Within ML-DFT (r2SCAN), the SiO2–crystalline Os3Nb interface (remark: a learned potential made the glass) is found to have an unrelaxed work of separation of 1.5 J m-2.
Within ML-DFT (r2SCAN), the ZrO2–largely disordered Al3Ir interface (remark: a learned potential made the glass) is found to have an unrelaxed work of separation of 2.8 J m-2.
the SiO2–Pt3W interface was studied in ML-DFT (r2SCAN) (remark: a learned potential made the glass), where its unrelaxed work of separation equals 0.5 J m-2.
Within ML-DFT (r2SCAN), the Al2O3–crystalline Zr3TiN4 interface (remark: a learned potential made the glass) is found to have an unrelaxed work of separation of 1.6 J m-2.